Output of a DFT surrogate for possibly hypothetical materials (not calculations):

With ML-r2SCAN+rVV10, we obtain for Te2Br [Pnma] a hole mass of 0.68 m_e.

Calculations on Y2Mn2O7 [Fd-3m] (at T = 300 K) with ML-r2SCAN+U yield an isotopically pure lattice thermal conductivity of 6.3 W/(m K).